Estimates for ideal, clean interfaces

According to ML-predicted r2SCAN+rVV10, the WN(0001) [P-6m2]/BaMg<sub>2</sub>As<sub>2</sub>(0001) [P-3m1] interface (remark: this method failed a lab check: work of separation) has a work of interfacial separation of 2.19 J/m^2.
According to ML-predicted r2SCAN+rVV10, the BaO<sub>2</sub>(001) [I4/mmm]/NaScO<sub>2</sub>(0001) [R-3m] interface has a work of interfacial separation of 0.56 J/m^2.